Estimates for ideal, clean interfaces

| formula | theory | work of separation [J/m²] |
|---|---|---|
| CuInSe$_{2}$ (110) [I-42d]/KI (100) [Fm-3m] interface | ML-r²SCAN+rVV10 | 0.3 |